Values estimated by a neural network (not calculations).

Crystal	Theory	Remark	E_form [eV atom⁻¹]
non-crystalline ZrO2-PbO (molar ratio 67:33)	ML-r2SCAN+rVV10	a learned potential made the glass	-3.04
non-crystalline C51Al40N9 (mass density 2.802 g cm⁻³)	ML-r2SCAN+rVV10	a learned potential made the glass	0.03
non-crystalline Se73Sb22Ag5	ML-r2SCAN+rVV10	a learned potential made the glass	-0.04
non-crystalline In2O3-ZnO-Al2O3 (molar ratio 31.7:56.1:12.2)	ML-r2SCAN+rVV10	a learned potential made the glass	-1.95